{"formula": "MgSrO2", "sg": "I-42d", "xc": "ML-DFT-r2SCAN", "transverse sound speed [km/s]": 3.16}
{"formula": "Ca5GaAl4Si5", "sg": "No. 187", "xc": "ML-DFT-r2SCAN", "transverse sound speed [km/s]": 4.01}
{"formula": "MgBe(SeO4)2", "sg": "No. 81", "xc": "ML-DFT-r2SCAN", "transverse sound speed [km/s]": 2.42}
{"formula": "Ca4ZnCu3Sb2As6", "sg": "No. 6", "xc": "ML-r2SCAN+rVV10", "transverse sound speed [km/s]": 2.40}